# Properties predicted by machine learning for materials that may not exist

ZrGe2(010) on V3S(110) / ML-r²SCAN+rVV10 / shortest distance across 2.49 Å
KH5P2O8 (space group P3) / ML-r²SCAN shifted to the HSE06 gap / birefringence at long wavelengths 0.032
Cr2Zn4V3P5O25 (space group Pm) / ML-r²SCAN+U and HSE06 / ionic permittivity 6.1
CASN (space group P21), (10-1) face / ML-r²SCAN / predicted gap at face 3.21 eV